Machine-learning estimates, not calculations

estimated r2SCAN+rVV10 gives rhombohedral Bi₂Te₂S(0001) on monoclinic PrCuS₂(001) a work of separation per unit area of 0.3 J/m^2.
estimated r2SCAN+rVV10 gives Fm-3m VN(100) on Fm-3m Pt(100) a work of separation per unit area of 3.3 J/m^2.
estimated r2SCAN+rVV10 predicts that monoclinic YNbO₄(221̄) on orthorhombic Cu₂CdGeS₄(010) has a work of separation per unit area of 0.7 J/m^2.
estimated r2SCAN+rVV10 gives orthorhombic OsP₂(001) on hexagonal MoSe₂(0001) a work of separation per unit area of 0.9 J/m^2.